Crystal, Space group, Functional, Spacing between the uppermost valence band and the next one of like spin [eV]
Cs2MnPo2, Ibam, ML-r²SCAN+rVV10, 0.000
Sr3FeRhO6, C2/c, ML-DFT (r2SCAN), 0.003